A fitted model's guesses for materials that may not exist.

Crystal; Space group; Case; Method; Remark; Result
dizinc titanate; P4_322; Nb on the Ti site (Nb_Ti); ML-DD-RSH-CAM; further charges may be stable; (1+/0) thermodynamic transition level above the valence band edge 4.38 eV
monolayer SnSe2 on VS2; -; -; ML-r2SCAN+rVV10 with HSE06 band edges; this method failed a lab check; Schottky barrier height for electrons 0.50 eV
KRbGd2Se4O16; P1; -; ML-DFT-r2SCAN; -; electron effective mass 0.87 m0
amorphous Zn0.8Al0.2O1.1/GaN interface; -; -; ML-r2SCAN with hybrid band edges; "a learned potential made the glass; this method failed a lab check"; conduction band discontinuity (insulator minus the semiconductor) -0.03 eV
Hf2TaAl2N; P6_3/mmc; -; ML-DFT-r2SCAN; -; estimated electronic band gap 0.00 eV
P4/mmm CoPt(101) on 4H SiC(0001)A; -; -; ML-r2SCAN+rVV10 with HSE06 band edges; this method failed a lab check; Schottky barrier height for electrons 1.88 eV
Hf–Ge–O–N glass (21.3 at.% Hf, 13.1 at.% Ge, 59 at.% O and 6.6 at.% N); -; -; ML-DFT-r2SCAN; a learned potential made the glass; total dielectric constant (electronic + ionic) 15.1
BaLa31; Pm-3m; -; ML-DFT-r2SCAN; -; estimated electronic band gap 0.00 eV
full-Heusler Co2FeAl (111) deposited on body-centered cubic W (100), coincidence cell 4; -; -; ML-r2SCAN+rVV10; this method failed a lab check; ideal work of separation 6.09 J/m2
ScAl4Nb4; I4/mmm; (001) surface; ML-DFT-r2SCAN; -; surface formation energy 1.62 J/m2
1L WSSe (Se side down)/Al (110); -; -; ML-r2SCAN+rVV10 with HSE06 band edges; this method failed a lab check; Schottky barrier height for electrons 0.69 eV
Cu6GeSi; P4/mmm; (112) surface; ML-RPBE; -; O adsorption energy (RPBE) 0.37 eV